Approximate values from a learned model (not first-principles results)

## Ba$_2$La$_3$As$_4$PAu$_3$(001) surface (Imm2, #44)
ML-r²SCAN+rVV10 results
work function φ: 1.89 eV

## Ba7LiCaAg7F48 (C2/c)
ML-r2SCAN results
remark: without LO-TO splitting
highest phonon wavenumber at q = 0 (without LO–TO splitting): 621 cm^-1

## BiPaS$_4$ (Pmc2$_1$, #26), $\mathrm{H_{i}}$
an ML model of the study of a defect (r²SCAN+rVV10, against HSE06's band edges) results
remark: further charges may be stable
defect formation energy (DFE) with E$_F$ at the center of the band gap, under defect-favoring growth conditions: 0.79 eV

## Pnma Ir3Si4(100) on Pmn21 Te2SO7(010)
ML-r²SCAN+rVV10 with HSE06 band edges results
remark: this method failed a lab check
n-type Schottky barrier height: 1.19 eV

## HfZr$_3$Si$_3$C$_2$(120) surface (Pma2, #28)
ML-r2SCAN results
γ$_{surf}$: 1.83 J/m²

## FeSi-structured CoSi(110) with a Cr(110) overlayer
ML-r²SCAN+rVV10 results
remark: this method failed a lab check
ideal work of separation: 3.96 J/m²

## beryllium hypophosphite(001) surface (P4$_1$2$_1$2, #92), from the bulk band edges
ML-r²SCAN+rVV10 results
E$_{vac}$ − E$_{VBM}$: 6.67 eV

## Y$_4$Se$_7$ (I4cm, #108), $\mathrm{V_{Se}}^{0}$, Se-rich conditions
ML-r2SCAN results
E$_f$: 0.67 eV

## amorphous Ge$_{23.2}$Ti$_{7.7}$Y$_{5.9}$O$_{48}$N$_{15.2}$
ML-HSE06 results
remark: a learned potential made the glass
estimated band gap (tail states included): 3.50 eV

## Ti$_3$Ni$_3$Ge$_2$Ag (P3, #143)
ML-r²SCAN+rVV10 results
heat of formation: -0.51 eV atom⁻¹

## antifluorite beryllium carbide, $\mathrm{Ge_{C}}$
ML-HSE06 results
remark: further charges may be stable
(0/-) charge transition level above the VBM: 2.31 eV

## BeInGa$_4$CoSbS$_7$ (Pca2$_1$, #29)
ML-r²SCAN+rVV10, without spin-orbit coupling, over all directions results
average electron effective mass: 4.1 mₑ

## Ge(110) covered by TiAl
ML-r2SCAN results
interface energy per unit area: 0.36 J/m²

## In$_2$SnS$_3$ (P$\bar{1}$, #2)
ML-r²SCAN and r²SCAN+rVV10 results
static ε$_r$: 34.5

## Lu$_2$BGa(101) surface (Cmcm, #63)
ML-r2SCAN results
work function φ: 3.58 eV

## Cs$_2$Ni$_5$Ge$_2$Hf$_2$O$_{14}$(001) surface (P$\bar{1}$, #2)
ML-r²SCAN+U+rVV10 results
E$_{vac}$ − E$_{VBM}$: 3.02 eV

## cubic PbSe(111) on α-SeO$_2$(100)
ML-r²SCAN+rVV10 with HSE06 band edges results
ΔE$_v$ (film relative to the substrate): 4.33 eV

## Sr2PdRh3As4 (P-4m2)
ML-r2SCAN results
plasma frequency: 3.91 eV

## Y$_9$Al$_2$Ge$_2$Te$_4$ (R3, #146)
ML-r2SCAN results
plasma frequency: 1.65 eV

## RbK3MgSb2 (P6_3/mmc)
ML-HSE06 results
estimated E$_g$: 1.18 eV

## Cu(111)–ML WSSe (S side down) interface
ML-r²SCAN+rVV10 results
W$_{ad}$ (unrelaxed): 0.84 J/m²

## La0.5Bi0.5ScO3/PbSnO3 on Ba0.5Ca0.5Zr0.25Hf0.75O3(001)
an ML model of a dielectric-dependent hybrid + SOC results
remark: this method failed a lab check
ΔE$_v$ (first layer relative to the second layer): 0.16 eV

## LaNi17Ag4Sn3As9 (Imma)
ML-r2SCAN results
estimated E$_g$: 0.00 eV

## amorphous B$_{21.2}$Si$_{14.7}$K$_{1.9}$O$_{62.2}$
ML-r²SCAN+rVV10 results
remark: a learned potential made the glass
elastic modulus: 33.8 GPa